monoclinic Ti₂Cu₂Ru₄O₁₃ (P2₁/c, monoclinic), neutral V_O, O-rich
functional: ML-r2SCAN
E_f: 3.4 eV

hexagonal La₃AlVSe₇ (P6₃, hexagonal), neutral Vac_Se, Se-rich
functional: ML-r2SCAN+rVV10
E_f: 3.8 eV

rhombohedral KCa₇Bi₃Te₃ (R3, rhombohedral), neutral V_Te, Te-rich
functional: ML-r2SCAN+rVV10
E_f: 4.6 eV

cubic Al₄Sb₃As (P4̄3m, cubic), neutral V_Sb, Sb-rich
functional: ML-r2SCAN+rVV10
E_f: 4.0 eV

cubic Zr₂₀Ta₆N₂₇ (Fm3̄m, cubic), neutral V_N, N-rich
functional: ML-r2SCAN
E_f: 0.2 eV

monoclinic Ca₂Ni₂Ir (C2/c, monoclinic), neutral V_Ca, Ca-rich
functional: ML-r2SCAN
E_f: 2.4 eV

orthorhombic Y₂WOs₃Cu₄ (C222, orthorhombic), neutral V_Y, Y-rich
functional: ML-r2SCAN
E_f: 4.2 eV

tetragonal AgHg₂InS₄ (I4̄, tetragonal), neutral V_S, S-rich
functional: ML-r2SCAN+rVV10
E_f: 1.6 eV

HgAs2S4 (P21/c), neutral As vacancy, As-rich
functional: ML-r2SCAN+rVV10
E_f: 1.8 eV

Ag2CdGeS4 (I-42m), neutral Ag vacancy, Ag-rich
functional: ML-r2SCAN+rVV10
E_f: 0.7 eV

tetragonal ZnGa₂GeN₄ (P4̄2m, tetragonal), neutral V_Ga, Ga-rich
functional: ML-r2SCAN
E_f: 7.2 eV

cubic Mo₆PtGa (Pm3̄, cubic), neutral V_Pt, Pt-rich
functional: ML-r2SCAN
E_f: 3.8 eV

rhombohedral TaVO₅ (R3̄m, rhombohedral), neutral Vac_O, O-rich
functional: ML-r2SCAN
E_f: 4.5 eV

rhombohedral Np₆YO₁₂ (R3̄, rhombohedral), neutral V_Np, Np-rich
functional: ML-r2SCAN
E_f: 5.4 eV

orthorhombic BaAlZn₂P₁₅ (Cmc2₁, orthorhombic), neutral V_P, P-rich
functional: ML-r2SCAN+rVV10
E_f: 1.4 eV

orthorhombic Sn₂Se (Pnnm, orthorhombic), neutral V_Sn, Sn-rich
functional: ML-r2SCAN
E_f: 0.6 eV